Surrogate-model predictions

Y(0001) on Sc-ended ScB2(11−21) (aluminium diboride structure)
functional: surrogate r2SCAN+rVV10
remark: this method has passed no lab check, and failed one on pairs that react
work of separation W_sep: 2.13 J m-2

Cmcm HfGe2(010) on top of Pm-3m SrMg(100)
functional: surrogate r2SCAN+rVV10
work of separation W_sep: 2.02 J m-2